Estimated by a model fitted to DFT

1. polar orthorhombic HfO2 (Pca21, #29), silver diffusing interstitially, q = +2: ML-estimated DFT-r2SCAN migration barrier 1.71 eV